Machine-learning estimates, not calculations

Formula, Space group, System, Theory, Remark, Result
monoclinic HfO2, P21/c, interstitial Cu next to interstitial H, ML-predicted hybrid DFT (HSE06), shallow levels aren't counted, (0/2+) thermodynamic transition level above the valence band edge 3.64 eV
monoclinic ZrO2, -, Hf-Te pair (Hf_Zr–Te_O), estimated hybrid DFT (HSE06), -, "complex binding energy (Fermi level at the host's own trapped hole's level, isolated defects minus complex) 0.14 eV"